compound; space group; theory; formation energy [eV per atom]
Cl1 Dy1 I3 In1; P2_1/c; ML-r2SCAN+rVV10; -1.5
F1 P1 S1; P2_12_12_1; ML-rev-vdW-DF2; -1.1
Al2 Mg1 N4 Sn1; Cc; ML-r2SCAN; -1.0
Fe1 Ga1 Rh1 Sb1 Ta2; Pmn2_1; ML-r2SCAN+rVV10; -0.3
B16 Cu1 Mn15; Pm; ML-r2SCAN; -0.4
N5 O2 Sc7; R-3m; ML-r2SCAN; -2.6
CsClO4; Pnma; ML-r2SCAN+U; -0.9
CrSb(SeO4)2; P-1; ML-r2SCAN; -1.3